* Fr3K6MnSn2Te9 (P21/c): ML-HSE06 estimated band gap 1.08 eV
* C9H11NOS (P-1): ML-HSE06 estimated band gap 4.05 eV
* Tl4UO5 (I4/m): ML-HSE06 estimated band gap 2.47 eV
* MgIrCl6 (C2): ML-HSE06 estimated band gap 0.70 eV
* Cs2TaSBr5 (I4mm): ML-DD-RSH-CAM with spin-orbit coupling estimated band gap 3.93 eV
* VNAtCl3 (P-1): ML-HSE06 estimated band gap 2.01 eV
* FeSr3RhO6 (R-3c): ML-HSE06 estimated band gap 2.88 eV
* K2Co3F8 (C2/m): ML-HSE06 estimated band gap 4.78 eV
* ScSnO2F (P4mm): ML-HSE06 estimated band gap 3.11 eV
* Ba3WO6 (P21/c): an ML model of an optimally tuned hybrid with spin-orbit coupling estimated band gap 4.87 eV
* Ni2MgV3(PO4)6 (P-1): ML-HSE06 estimated band gap 1.81 eV
* PbSn2OSe2 (Pnma): ML-HSE06 estimated band gap 1.23 eV
* Ba3RaCaCO8 (I-42m): ML-GW (G0W0@r2SCAN) estimated band gap 5.48 eV
* CsCl2F (P4/mmm): ML-HSE06 estimated band gap 3.89 eV
* Tl2TeS3 (Pnma): ML-DD-r2SCANH with spin-orbit coupling estimated band gap 1.69 eV
* MgRu2O6 (P-31m): ML-HSE06 estimated band gap 1.99 eV
* Ca3CdTe4 (P21): ML-DD-r2SCANH with spin-orbit coupling estimated band gap 3.09 eV
* MnV2O4F2 (P42/mnm): ML-HSE06 estimated band gap 2.20 eV
* NaYMgTeO6 (P21): an ML model of an optimally tuned hybrid with spin-orbit coupling estimated band gap 6.38 eV
* LaYAl2O6 (Pmc21): ML-HSE06 estimated band gap 6.45 eV
* InMo2O7F (P2/c): ML-HSE06 estimated band gap 4.03 eV
* CsTl2Fe2S6 (Imm2): ML-HSE06 estimated band gap 1.44 eV
* Ba2EuFeO6 (Fm-3m): ML-HSE06 estimated band gap 1.67 eV
* Ag8Cd4TiSi3O8Se8 (C2): ML-DD-r2SCANH with spin-orbit coupling estimated band gap 1.72 eV
* C16H16BrNO (P21): ML-HSE06 estimated band gap 4.22 eV
* La10MgTi7O30 (P3): ML-HSE06 estimated band gap 4.41 eV
* CsRhSe2 (R-3m): an ML model of an optimally tuned hybrid estimated band gap 1.51 eV
* ZnSeO4·H2O (C2/c): ML-HSE06 estimated band gap 5.09 eV
* Cu(N2)(PF6) (P213): ML-HSE06 estimated band gap 5.76 eV
* HgHf2Zr3Ta2O16 (P1): ML-HSE06 estimated band gap 4.12 eV
* K2AgV2O7 (C2/c): ML-HSE06 estimated band gap 1.96 eV
* Cd4TeSe2S (I-42m): ML-GW (G0W0@r2SCAN) estimated band gap 1.75 eV